Estimates from a network trained on simulations for real and hypothetical materials (not calculations)

formula; space group; functional; remark; predicted band gap with spin-orbit coupling [eV]
Nd3MnAlS7; Cmmm; ML-hybrid DFT (HSE06); 4f levels left out; 2.6
AgTaTeO6; P-31c; ML-hybrid DFT (HSE06); -; 2.3
Li2Te4O11; P-1; ML-DFT (r2SCAN); -; 2.6
LaMgAl11O19; P63mc; ML-DFT (r2SCAN); -; 5.1